Machine-learning estimates, not calculations

bulk 2H-MoS2, F_S-Na_i pair by ML-estimated HSE06 (remark: shallow levels aren't counted) -> +2/+1 level, VBM-referenced 0.12 eV
hexagonal GaN, Sb substituting for Ga and a single Hf atom replacing Ga side by side by ML-predicted HSE06 (remark: shallow levels aren't counted) -> +3/+2 level, VBM-referenced 2.83 eV
α-quartz SiO2, single Cu atom replacing Si with substitutional C on the O site as its nearest neighbour by ML-estimated HSE06 (remark: shallow levels aren't counted) -> ε(-3/-5) − E_V 7.24 eV
wurtzite BeO, Cl in place of one O atom paired with Ga on the Be site by ML-estimated HSE06 (remark: shallow levels aren't counted) -> transition level above valence band (+2/0) 5.99 eV
cubic Sc2O3 (Ia-3), Se occupying one O site next to the Mn_Sc substitutional defect by ML-predicted HSE06 (remark: shallow levels aren't counted) -> position of the +4/+3 level above the VBM 0.48 eV
C (Fd-3m), P_C-Na_i complex by ML-HSE06 (remark: shallow levels aren't counted) -> +2/+1 charge-state transition energy above the VBM 3.24 eV
c-BN, complex of oxygen at a nitrogen site and zirconium replacing a boron atom by surrogate HSE06 (remark: shallow levels aren't counted) -> +1/0 level, VBM-referenced 3.78 eV
anatase TiO2 (I41/amd), Re on Ti's site next to interstitial Fe by ML-predicted HSE06 (remark: shallow levels aren't counted) -> location of ε(+1/0) above the valence band edge 3.59 eV
hexagonal GeO2, Zr_Ge-Cr_i pair by estimated HSE06 (remark: shallow levels aren't counted) -> transition level above valence band (+2/+1) 3.03 eV
bixbyite Y2O3, complex of Mg in place of one Y atom and a Sb atom occupying an Y site by ML-predicted HSE06 (remark: shallow levels aren't counted) -> (+1/-1) level measured from the valence band maximum 3.45 eV
2H-WS2 (P63/mmc), Hf_W-Sb_W pair by estimated HSE06 (remark: shallow levels aren't counted) -> -1/-2 charge-state transition energy above the VBM 0.65 eV
monoclinic HfO2, Sn-on-Hf substitution next to substitutional Te on the O site by estimated HSE06 (remark: shallow levels aren't counted) -> +2/0 ionization level above the VBM 1.89 eV
4H-SiC, S_C-Li_i complex by ML-HSE06 (remark: shallow levels aren't counted) -> transition level for +3/+1 relative to the VBM 1.7 eV
CaF2 (Fm-3m), Si_Ca substitutional defect adjacent to one Si atom in place of a host Ca atom by estimated HSE06 (remark: shallow levels aren't counted) -> (+2/0) level measured from the valence band maximum 6.4 eV
bixbyite In2O3 (Ia-3), complex of substitutional Cl on the O sublattice and Na replacing an In atom by ML-predicted HSE06 (remark: shallow levels aren't counted) -> position of the 0/-1 level above the VBM 0.71 eV
periclase (MgO), Cr at an interstitial site with one Cu atom in place of a host Mg atom as its nearest neighbour by ML-HSE06 (remark: shallow levels aren't counted) -> +3/+2 level, VBM-referenced 1.59 eV